| crystal | theory | remark | work of separation per unit area [J/m^2] |
|---|---|---|---|
| orthorhombic SrZrO3(010) on a LaOF(100) substrate | ML-r2SCAN+rVV10 | this method failed a lab check | 1.87 |
| Cu3Al(100) on a GeS(100) substrate | ML-r2SCAN+rVV10 | this method failed a lab check | 0.87 |
| Gd2BiO2(001) on a TiN(100) substrate | ML-r2SCAN+rVV10 | this method failed a lab check | 1.55 |
| P-31m CdAs2O6(10-10) on P-3m1 La2O2Se(0001) | ML-r2SCAN+rVV10 | this method failed a lab check | 1.07 |
| NbIr3(111) on a hexagonal CdS(0001)A substrate | ML-r2SCAN+rVV10 | this method failed a lab check | 2.11 |
| AlSb(110) on a HgCdTe2(112) [zincblende (110)] substrate | ML-r2SCAN+rVV10 | this method failed a lab check | 0.96 |
| SrN2O6(110) on a hexagonal CdO(11-20) substrate | ML-r2SCAN+rVV10 | this method failed a lab check | 0.48 |
| VH2(111) on a HfN(100) substrate | ML-r2SCAN+rVV10 | this method failed a lab check | 2.20 |
| RuO2(110) on a Cs2S(001) substrate | ML-r2SCAN+rVV10 | this method failed a lab check | 1.05 |
| Cu(100) on a K3Bi(0001) substrate | ML-r2SCAN+rVV10 | this method failed a lab check | 0.78 |
| Ba3P2O8(0001) on an α-W(110) substrate, lattice match 2 | ML-r2SCAN+rVV10 | this method failed a lab check | 0.56 |
| Ac(111) on a Li3NbO4(100) substrate | ML-r2SCAN+rVV10 | this method failed a lab check | 0.99 |
| P-3m1 Ti2O(01-11) on Fm-3m BaTe(100) | ML-r2SCAN+rVV10 | this method failed a lab check | 0.92 |
| Ni(100) on a TeO2(100) substrate | ML-r2SCAN+rVV10 | this method failed a lab check | 1.59 |
| Pnma NiSi(111) on P63/mmc C(0001), fit 2 | ML-r2SCAN+rVV10 | this method failed a lab check | 0.46 |
| LaCu2(10-11) on a CuTe(001) substrate | ML-r2SCAN+rVV10 | this method failed a lab check | 1.40 |